# Approximate values from a learned model for known or invented materials

Formula	Space group	System	Theory	Formation energy [eV]
tetragonal O4VY	No. 141	neutral vanadium vacancy (Vac_V), μ_V at the V-rich limit	ML-r2SCAN	13.8
triclinic GeS7TaW	No. 1	neutral tantalum vacancy (V_Ta), μ_Ta at the Ta-rich limit	ML-r2SCAN	5.4